compound	symmetry	theory	estimated excess of the optical onset over the energy gap [eV]
PbS2	C2/c	ML-r²SCAN+rVV10 shifted to the HSE06 gap	0.18
Br14H10Cl2Ag2Rh4	P21/c	ML-r²SCAN+rVV10 shifted to the HSE06 gap	0.18